At the ML-DFT (r2SCAN) level, a Ti3Ir/ZnO(000-1) stack shows an interface energy of -4.3 J/m².